CaMgZn4 (space group P6/mmm) was studied in ML-DFT (r2SCAN), where its elastic constant (C44) equals 25.7 GPa. Within ML-r2SCAN+rVV10, CdIn2SnP4 (space group I-42m) is found to have an elastic constant (C44) of 45.1 GPa.